Within ML-r²SCAN, Ba2SiO2S2 [I4/mmm] is found to have a hole effective mass mp* of 0.97 m_e. Within ML-GGA-PBEsol, a (100) slab of MgGeH2 [Pna2_1] is found to have an ionisation energy of 4.72 eV. Within ML-r²SCAN, Y4In4PdPt2Rh [P-62m] is found to have a plasma frequency of 3.64 eV. A (01-12) slab of CsTlPb2Br6 [R3] was studied in ML-r²SCAN, where its E_surf equals 0.12 J/m2. Within ML-r2SCAN+rVV10, a Ti(0001) contact to ML ZrS3 is found to have a work per unit area to rigidly separate the interface of 6.47 J/m2. Within ML-r²SCAN, Sb4PSe7 [P-3m1] is found to have a G of 14.0 GPa. Within ML-r2SCAN+rVV10, a (11-1) slab of Cu3Y3Ga2P2S6 [Cm] is found to have an E_surf of 0.80 J/m2. Within an ML model of a learned potential, amorphous As6Si7Se48Te39 is found to have a density (d) of 4.67 g/cc. Within ML-r2SCAN+rVV10, Fm-3m K2O(111) on Pn-3m Cu2O(111) (remark: this method failed a lab check) is found to have a work per unit area to separate the interface into two free surfaces of 0.69 J/m2. Within ML-HSE06, Al6MgO4(VO4)4 [P-1] (remark: without LO-TO splitting) is found to have a highest Γ-point phonon frequency of 1071 cm-1. Within an ML model of the study of adsorption in HSE06+D4 (starting from r2SCAN's structures), a (001) slab of LiMg14Cu4TcO20 [P2_1/m] is found to have a HSE06-D4 adsorption energy of CO of -1.26 eV. Within ML-HSE06, the (110) surface of SrGa2O4 [C2/c] (from the bulk band edges) is found to have an ionisation energy of 7.37 eV. amorphous Al0.54Si0.46O0.92N0.54 was studied in ML-HSE06 (remark: a learned potential made the glass), where its predicted gap with tail states equals 4.30 eV. Within ML-r²SCAN, a (001) slab of Sr8Ca3 [C2/m] is found to have an E_surf of 0.38 J/m2. Within ML-r2SCAN+rVV10, monolayer GaTe on Rh(100) is found to have a work per unit area to rigidly separate the interface of 1.64 J/m2. ordered GaAs0.2Sb0.8 [I-4] was studied in ML-r2SCAN+rVV10, where its G equals 35.9 GPa.